A fitted model's guesses for known or invented materials (not first-principles results)

Task: estimate the ML-r2SCAN+D3 result for melt-quenched amorphous Te-Se-As-Sb-Ge (30 at.% Se, 24 at.% As, 9 at.% Sb and 5 at.% Ge, balance Te) (remark: a learned potential made the glass).
Answer: formation energy E_f 0.01 eV per atom

Q: What does ML-DFT-r2SCAN give for melt-quenched amorphous magnesium titanium oxide (Mg0.65Ti0.35O1.35) (remark: a learned potential made the glass)?
A: The formation energy E_f is -2.92 eV per atom.

Task: estimate the ML-r2SCAN+D3 result for amorphous Ge44O16S40 (remark: a learned potential made the glass).
Answer: formation energy E_f -0.43 eV per atom

Task: estimate the ML-r2SCAN+D3 result for amorphous Si26As7Te67 (remark: a learned potential made the glass).
Answer: formation energy E_f 0.04 eV per atom

Q: What does ML-DFT-r2SCAN give for melt-quenched amorphous SiSrScON (31 at.% Si, 3.2 at.% Sr, 1.4 at.% Sc, 58.6 at.% O and 5.8 at.% N) (remark: a learned potential made the glass)?
A: The formation energy E_f is -2.78 eV per atom.

Q: What does ML-DFT-r2SCAN give for amorphous Si74Al26 oxynitride with 37% N (remark: a learned potential made the glass)?
A: The formation energy E_f is -2.18 eV per atom.

Q: What does ML-r2SCAN+D3 give for melt-quenched amorphous Se-O-Si (19 at.% O and 9 at.% Si, balance Se) (remark: a learned potential made the glass)?
A: The formation energy E_f is -0.35 eV per atom.

Task: estimate the ML-DFT-r2SCAN result for melt-quenched amorphous germanium strontium oxide (Ge0.83Sr0.17O1.83) (remark: a learned potential made the glass).
Answer: formation energy E_f -2.27 eV per atom

Task: estimate the ML-r2SCAN+D3 result for melt-quenched amorphous S-Ge-Si (29 at.% Ge and 17 at.% Si, balance S) (remark: a learned potential made the glass).
Answer: formation energy E_f -0.35 eV per atom

Q: What does ML-r2SCAN+D3 give for amorphous As24Si26Ge4Se46 (remark: a learned potential made the glass)?
A: The formation energy E_f is -0.19 eV per atom.

Q: What does ML-r2SCAN+D3 give for melt-quenched amorphous Te-S-As-Ga-Si (20 at.% S, 14 at.% As, 11 at.% Ga and 8 at.% Si, balance Te) (remark: a learned potential made the glass)?
A: The formation energy E_f is -0.17 eV per atom.

Q: What does ML-r2SCAN+D3 give for amorphous S23Ga10Al8Se59 (remark: a learned potential made the glass)?
A: The formation energy E_f is -0.25 eV per atom.

Q: What does ML-DFT-r2SCAN give for amorphous As94Al6 oxynitride with 31% N (remark: a learned potential made the glass)?
A: The formation energy E_f is -1.36 eV per atom.

Q: What does ML-DFT-r2SCAN give for amorphous Si63Al37 oxynitride with 33% N (remark: a learned potential made the glass)?
A: The formation energy E_f is -2.28 eV per atom.

Q: What does ML-DFT-r2SCAN give for melt-quenched amorphous SiLaTiON (22.7 at.% Si, 12.5 at.% La, 3.9 at.% Ti, 39 at.% O and 21.9 at.% N) (remark: a learned potential made the glass)?
A: The formation energy E_f is -2.51 eV per atom.

Q: What does ML-r2SCAN+D3 give for melt-quenched amorphous As-Se-Ge (34 at.% Se and 4 at.% Ge, balance As) (remark: a learned potential made the glass)?
A: The formation energy E_f is 0.04 eV per atom.

Q: What does ML-DFT-r2SCAN give for melt-quenched amorphous Si-Ti-O (cation ratio Si:Ti = 69:31) (remark: a learned potential made the glass)?
A: The formation energy E_f is -2.94 eV per atom.

Q: What does ML-r2SCAN+D3 give for melt-quenched amorphous Te-Si-Sb-S (22 at.% Si, 15 at.% Sb and 7 at.% S, balance Te) (remark: a learned potential made the glass)?
A: The formation energy E_f is -0.04 eV per atom.

Task: estimate the ML-DFT-r2SCAN result for melt-quenched amorphous yttrium aluminum silicon oxide (Y0.48Al0.41Si0.11O1.555) (remark: a learned potential made the glass).
Answer: formation energy E_f -3.43 eV per atom

Task: estimate the ML-r2SCAN+D3 result for melt-quenched amorphous Te-As (48 at.% As, balance Te) (remark: a learned potential made the glass).
Answer: formation energy E_f 0.12 eV per atom

Task: estimate the ML-DFT-r2SCAN result for amorphous Si96Sc4 oxide (remark: a learned potential made the glass).
Answer: formation energy E_f -2.94 eV per atom

Task: estimate the ML-DFT-r2SCAN result for non-crystalline (Sc$_2$O$_3$)$_{0.37}$(SiO$_2$)$_{0.63}$ (remark: a learned potential made the glass).
Answer: formation energy E_f -3.29 eV per atom

Task: estimate the ML-DFT-r2SCAN result for melt-quenched amorphous SiTaON (16.3 at.% Si, 15.7 at.% Ta, 60.5 at.% O and 7.5 at.% N) (remark: a learned potential made the glass).
Answer: formation energy E_f -2.68 eV per atom

Task: estimate the ML-DFT-r2SCAN result for melt-quenched amorphous SrSiON (27.5 at.% Sr, 16.1 at.% Si, 49.6 at.% O and 6.8 at.% N) (remark: a learned potential made the glass).
Answer: formation energy E_f -2.92 eV per atom